Values estimated by a neural network for possibly hypothetical materials (not first-principles results)

crystal; method; remark; W_sep [J/m2]
film of VTc(100) on AlNbO4(20-1), lattice match 3; ML-r2SCAN+rVV10; this method failed a lab check; 1.7